ML estimates for real and hypothetical materials:

[ML-HSE06 + spin-orbit coupling] In0.75Ga0.25As/Al0.4375Ga0.5625As0.4375Sb0.5625 on Ge(110) (remark: this method failed a lab check): VBO (first layer − the second layer) = -0.23 eV
[ML-HSE06 + spin-orbit coupling] In0.0625Al0.9375As0.5P0.5/AlAsP (P content 25%) interface, (001) orientation, at the in-plane lattice constant of GaAs (remark: this method failed a lab check): VBO (first layer − the second layer) = -0.05 eV
[ML-HSE06 + spin-orbit coupling] AlAsP (P content 56.25%)/InAlAs (In content 75%) interface, (001) orientation, at the in-plane lattice constant of InAs0.6875P0.3125 (remark: this method failed a lab check): VBO (first layer − the second layer) = -0.21 eV
[ML-HSE06 + spin-orbit coupling] MgZnO (Mg content 31.25%)/AlGaN (Al content 6.25%) interface, (0001) orientation, at the in-plane lattice constant of GaN (remark: this method failed a lab check): VBO (first layer − the second layer) = -0.15 eV